Learned estimates of DFT results for materials that may not exist

With ML-r2SCAN with HSE06 band edges, we obtain for a ScNi5 contact on Si(001) (remark: this method failed a lab check) a Φ_Bn of 0.39 eV.
Calculations on a Be5Au contact on β-Ga2O3(001) with ML-r2SCAN with HSE06 band edges (remark: this method failed a lab check) yield a Φ_Bn of -0.25 eV.
Calculations on LaPd5 on Ge(110) with ML-r2SCAN with HSE06 band edges (remark: this method failed a lab check) yield a Φ_Bn of 0.65 eV.
With ML-r2SCAN with HSE06 band edges, we obtain for ScGa on GaN(000-1) (remark: this method failed a lab check) a Φ_Bn of 0.66 eV.
With ML-r2SCAN with HSE06 band edges, we obtain for a ScGa2 contact on AlN(000-1) (remark: this method failed a lab check) a Φ_Bn of 2.04 eV.
With ML-r2SCAN with HSE06 band edges, we obtain for an YAu contact on InAlAs2(110) (remark: this method failed a lab check) a Φ_Bn of 0.30 eV.
With ML-r2SCAN with HSE06 band edges, we obtain for a HfPd3 contact on AlGaN2(0001) (remark: this method failed a lab check) a Φ_Bn of 1.89 eV.
With ML-r2SCAN with HSE06 band edges, we obtain for a ScAs contact on AlN(000-1) (remark: this method failed a lab check) a Φ_Bn of 2.37 eV.